ML estimates for real and hypothetical materials (not calculations).

With ML-r²SCAN+rVV10, we obtain for P63/m AcCl3(10-10) on P63/mmc MoSe2(0001) (remark: this method failed a lab check) a work of separation W$_{sep}$ of 0.2 J/m^2.
Calculations on ErBi on InP(001) with ML-DFT (r2SCAN) yield an interfacial energy of -0.3 J/m^2.
Calculations on amorphous SiO$_2$/HfO$_2$ with a dipole layer of W oxide (3.6×10¹⁴ cations/cm²) with ML-DFT (r2SCAN) (remark: a learned potential made the glass; this method failed a lab check; the HfO2 is largely crystalline) yield a ΔV$_{th}$ of -0.22 V.
With ML-r²SCAN+rVV10 with HSE06 band edges, we obtain for Cd(0001) on α-cristobalite-structured SiO$_2$(111) a Schottky barrier Φ$_n$ of 4.6 eV.
Calculations on the 1L-GaTe/MoSi$_2$(110) interface with ML-r²SCAN+rVV10 with HSE06 band edges (remark: this method failed a lab check) yield a Schottky barrier Φ$_n$ of 0.5 eV.
With ML-r²SCAN+rVV10 with HSE06 band edges, we obtain for the 1L-SnSe/Os(0001) interface (remark: this method failed a lab check) a Schottky barrier Φ$_n$ of 0.7 eV.
With ML-r²SCAN+rVV10 with HSE06 band edges, we obtain for SrWO$_4$(001) on top of PdS$_2$(001) a valence-band offset (SrWO$_4$ minus PdS$_2$) of -3.0 eV.
With ML-r²SCAN+rVV10, we obtain for ScAl$_3$(100)/WSe$_2$(0001), fit 2 (remark: this method failed a lab check) a work of separation W$_{sep}$ of 0.6 J/m^2.
With ML-r²SCAN+rVV10, we obtain for C$_{10}$H$_{24}$AlN$_3$ (space group P1, triclinic) a shear modulus G of 4.8 GPa.
Calculations on Li$_7$Fe$_7$MoC$_{14}$O$_{45}$ (space group P$\bar{1}$, triclinic) with ML-hybrid DFT (HSE06) yield an optical permittivity ε$_{opt}$ of 3.3.
Calculations on a (100)-oriented surface of radium titanium oxide RaTi$_2$O$_5$ (space group Pbam, orthorhombic) (from the bulk band edges) with ML-DFT (r2SCAN) yield an ionization potential (IP) of 5.2 eV.
With ML-r²SCAN+rVV10, we obtain for La/W-doped Ta$_2$O$_5$ glass (16 cation % La and 6 cation % W) (remark: a learned potential made the glass) a Young's modulus E of 81 GPa.
Calculations on Sc$_4$GaS$_3$N$_3$ (space group P1, triclinic) (at T = 300 K) with ML-DFT (r2SCAN) yield an isotope-pure lattice thermal conductivity (LTC) of 6 W/m-K.
Calculations on a-SiO$_2$/(Ac,Ag)O$_x$/a-HfO$_2$ (Ac:Ag = 75:25 in the interlayer) with ML-DFT (r2SCAN) (remark: a learned potential made the glass; this method failed a lab check; the HfO2 is largely crystalline) yield a ΔV$_{th}$ of -0.80 V.
Calculations on the calcium manganese iron oxide Ca$_3$MnFe$_2$O$_8$ (space group P2$_1$, monoclinic) with ML-r²SCAN+U, with HSE06's ε∞ yield a static k value of 22.
Calculations on the cesium chromium manganese selenide CsCrMnSe$_3$ (space group Cmcm, orthorhombic) with ML-r²SCAN+rVV10 (remark: without LO-TO splitting) yield an ω$_{max}$(Γ) of 288 cm^-1.
With ML-DFT (r2SCAN), we obtain for BaBeP$_2$O$_7$ (space group P$\bar{1}$, triclinic) (remark: without LO-TO splitting) an ω$_{max}$(Γ) of 1230 cm^-1.
Calculations on the point defect V$_{Y}^{×}$ in intermetallic La$_2$Y$_3$Au$_2$ (space group C2/m, monoclinic) (Y-rich) with ML-DFT (r2SCAN) yield a formation energy E$_f$ of 1.7 eV.
With ML-r²SCAN+rVV10, we obtain for the (101) surface of La4PTe2Se (space group P2/m) a work function Φ of 3.1 eV.
With ML-hybrid DFT (HSE06), we obtain for intermetallic Ba$_{14}$SrPd (space group Amm2, orthorhombic) an E$_{form}$ of 0.0 eV/atom.
Calculations on Ba$_2$Co$_2$ClF$_7$ (space group P2$_1$/m, monoclinic) with ML-r²SCAN+U and HSE06 yield an optical permittivity ε$_{opt}$ of 2.6.
Calculations on the (010) surface of ThTe2I2 (space group P-1) (from the bulk band edges) with ML-hybrid DFT (HSE06) yield an ionization potential (IP) of 5.8 eV.
With ML-DFT (r2SCAN), we obtain for the point defect V$_{Ga}^{×}$ in intermetallic La$_2$RuRh$_3$Ga$_4$ (space group P$\bar{4}$m2, tetragonal) (Ga-rich) a formation energy E$_f$ of 2.4 eV.
Calculations on bilayer TaTe2 with ML-r²SCAN+rVV10 (remark: this method failed a lab check) yield an ideal work of separation of 0.41 J/m^2.
Calculations on Na3MgB5O10 (space group P21/c) with ML-DFT (r2SCAN) yield a conduction-band effective mass of 0.6 m₀.
Calculations on tetragonal HfO$_2$(100)/SnO$_2$(100), fit 2 with ML-r²SCAN+rVV10 (remark: this method failed a lab check) yield a work of separation W$_{sep}$ of 1.5 J/m^2.
Calculations on Rh(001) on LiAlO$_2$(100) with ML-r²SCAN+rVV10 with HSE06 band edges yield a Schottky barrier Φ$_n$ of 2.7 eV.
Calculations on intermetallic ScSn$_6$Al$_2$ (space group P4/mmm, tetragonal) with ML-DFT (r2SCAN) yield an estimated energy band gap of 0.0 eV.
Calculations on beryllium hydroxide (Be(OH)$_2$) (space group P$\bar{3}$m1, trigonal) with ML-r²SCAN+U+rVV10 yield a conduction-band effective mass of 0.5 m₀.
With ML-r²SCAN+U, we obtain for the strontium manganese tantalum oxide Sr$_2$MnTaO$_6$ (space group P2$_1$/c, monoclinic) a shear modulus G of 81 GPa.
With ML-r²SCAN+rVV10, we obtain for SrLiCaPaS$_6$ (space group P$\bar{1}$, triclinic) a conduction-band effective mass of 12 m₀.
With ML-HSE06 on a learned potential's paths, we obtain for Cs vacancy hopping in Cs$_2$Al$_2$CoSnS$_7$ (space group Cmc2$_1$, orthorhombic) (ion charge: 1, path: the easiest) an E$_m$ of 0.6 eV.